ML estimates.

Calculations on La solute in Ni at 700 K with ML-DFT (r2SCAN) yield a free energy of segregation to grain boundaries of -2.20 eV.
With ML-DFT (r2SCAN), we obtain for Cd solute in Ni at 400 K a free energy of segregation to grain boundaries of -0.75 eV.
With ML-DFT (r2SCAN), we obtain for Sb in Ir at 900 K a free energy of segregation to grain boundaries of -1.01 eV.
Calculations on Si solute in Ni at 850 K with ML-DFT (r2SCAN) yield a free energy of segregation to grain boundaries of -0.39 eV.
Calculations on In in Ni at 600 K with ML-DFT (r2SCAN) yield a free energy of segregation to grain boundaries of -0.74 eV.
With ML-DFT (r2SCAN), we obtain for Zn solute in Au at 900 K a free energy of segregation to grain boundaries of -0.19 eV.
With ML-DFT (r2SCAN), we obtain for Tl solute in Ti at 700 K a free energy of segregation to grain boundaries of -0.33 eV.
With ML-DFT (r2SCAN), we obtain for Br solute in Ni at 650 K a free energy of segregation to grain boundaries of -1.26 eV.
Calculations on S solute in Cu at 700 K with ML-DFT (r2SCAN) yield a free energy of segregation to grain boundaries of -0.96 eV.
Calculations on Al in W at 900 K with ML-DFT (r2SCAN) yield a free energy of segregation to grain boundaries of -0.53 eV.
With ML-DFT (r2SCAN), we obtain for Os solute in Mo at 900 K a free energy of segregation to grain boundaries of -0.85 eV.
Calculations on Bi solute in Ag at 600 K with ML-DFT (r2SCAN) yield a free energy of segregation to grain boundaries of -0.33 eV.